Approximate values: calculated results with some random noise added.

Q: What is the approximate HSE06 binding energy (positive if they attract) (Fermi level at the conduction band's bottom) for an O vacancy defect neighboring Zr-site Nb in monoclinic zirconia (No. 14)? A: about 0.1 eV.
Our approximate HSE06 estimate of the binding energy (positive if they attract) (Hf_Y(0) + Zr_Y(-1) → Hf_Y–Zr_Y(-1)) for Y-site Zr neighboring Y-site Hf in cubic yttrium oxide is about 0.64 eV.
Result for O-site F neighboring O-site Cl in wurtzite zinc oxide, approximate HSE06 level, binding energy (positive if they attract) (Cl_O(+1) + F_O(+1) → Cl_O–F_O(+2)): -0.58 eV.
At the approximate r²SCAN level, the binding energy (positive if they attract) (Cd_Ga(0) + Sn_Ga(+1) → Cd_Ga–Sn_Ga(+1)) for Ga-site Sn neighboring Ga-site Cd in wurtzite gallium nitride is 0.28 eV.
The binding energy (positive if they attract) (C_N(-1) + C_N(-1) → C_N–C_N(-2)) that approximate r²SCAN assigns to N-site C neighboring N-site C in h-boron nitride is -1.31 eV.
Question: For Al-site Y neighboring N-site C in wurtzite aluminum nitride, what is the binding energy (positive if they attract) (Fermi level at mid-gap) in approximate HSE06? Answer: 0.0 eV.
For a N vacancy defect neighboring Al-site Zn in wurtzite aluminum nitride, approximate r²SCAN gives the binding energy (positive if they attract) (Zn_Al(0) + v_N(+2) → Zn_Al–v_N(+2)) as about 2.39 eV.
For O-site S neighboring Zn-site Ag in wurtzite zinc oxide (No. 186) (remark: the host may rearrange around S_O(+2)), approximate PBE0 gives the binding energy (positive if they attract) (Ag_Zn(+1) + S_O(+2) → Ag_Zn–S_O(+3)) as 2.11 eV.
For Zr-site Y neighboring O-site N in HZO (No. 7, alloy in an ordered configuration) (remark: the host may rearrange around N_O–Y_Zr(+4); N_O–Y_Zr(+4) may not be converged; the host may rearrange around N_O(+5); N_O(+5) may not be converged), the approximate HSE06 binding energy (positive if they attract) (N_O(+5) + Y_Zr(-1) → N_O–Y_Zr(+4)) is 0.49 eV.
As for Zr-site Si neighboring O-site N in baddeleyite (zirconia) (remark: the host may rearrange around N_O–Si_Zr(+7); N_O–Si_Zr(+7) may not be converged), the binding energy (positive if they attract) (Fermi level at the host's own trapped hole's level) with approximate HSE06 comes out at about 2.09 eV.
For a Ga vacancy defect neighboring Ga-site In in zinc-blende gallium arsenide (remark: In_Ga–v_Ga can rearrange into a lower defect; v_Ga can rearrange into a lower defect), the binding energy (positive if they attract) (In_Ga(0) + v_Ga(-3) → In_Ga–v_Ga(-3)) at the approximate HSE06 level of theory is -0.28 eV.
The approximate HSE06 functional places the binding energy (positive if they attract) (Fermi level at mid-gap) for S on As's site next to Sn on In's site in CuAu-I ordered InGaAs2 (P-4m2, an ordered alloy) at about -0.51 eV.
This section concerns an O vacancy defect neighboring O-site N in wurtzite zinc oxide (No. 186), whose binding energy (positive if they attract) (N_O(-1) + v_O(+2) → N_O–v_O(+1)) in approximate r²SCAN is about 0.98 eV.
